Neural-network predictions for known or invented materials

crystal, space group, theory, result
Sr8MgMn3Ge8O4S24, I-4, ML-r2SCAN meta-GGA, high-frequency dielectric constant ε∞ (r2SCAN) 4.71
La4Ti3SiO14, P21/c, ML-r2SCAN meta-GGA, optical permittivity ε_opt 4.85
Na2CuVSe4, P-42m, ML-r2SCAN meta-GGA, high-frequency dielectric constant ε∞ (r2SCAN) 4.65
Rb5Te3, I4/m, ML-r2SCAN meta-GGA, high-frequency dielectric constant ε∞ (r2SCAN) 4.02